Estimates, from a fitted model

Thanks — so FeAs1.74Se0.26 has an ML-estimated characteristic Debye temperature of 420 kelvins, right?
Thanks — so TiH has an ML-estimated elastic constant C11 of 230 GPa, right?